Estimated by a model fitted to DFT

- Pnma IrGe(101) on F-43m GaN(110): ML-predicted r2SCAN+rVV10 (remark: this method failed a lab check: work of separation) ideal work of separation 2 J/m2
- film of HfC(100) on SmRh(100): ML-predicted r2SCAN+rVV10 ideal work of separation 3.2 J/m2
- film of PdF4(110) on La4Ti3O12(0001): ML-predicted r2SCAN+rVV10 ideal work of separation 1.4 J/m2
- film of Zr3Te(110) on SrGa4O7(110): ML-predicted r2SCAN+rVV10 (remark: this method failed a lab check: work of separation) ideal work of separation 2.6 J/m2
- film of ZrB2(0001) on CaI2(0001): ML-predicted r2SCAN+rVV10 (remark: this method failed a lab check: work of separation) ideal work of separation 0.3 J/m2
- film of In(001) on LuNbO4(22-1): ML-predicted r2SCAN+rVV10 (remark: this method failed a lab check: work of separation) ideal work of separation 0.6 J/m2
- film of ZrAl3(001) on TlBr(110): ML-predicted r2SCAN+rVV10 (remark: this method failed a lab check: work of separation) ideal work of separation 0.6 J/m2
- film of TaN(10-11) [P-6m2] on Ti3Al(0001): ML-predicted r2SCAN+rVV10 ideal work of separation 4.1 J/m2